# Output of a DFT surrogate for known or invented materials

[ML-r2SCAN+U] LaMoO4 [Cmmm], (111) surface, from the bulk band edges: ionization potential (IP) = 5.02 eV
[ML-r2SCAN+rVV10] Br3MgRb [P321], (01-11)-oriented surface, from the bulk band edges: ionization potential (IP) = 6.97 eV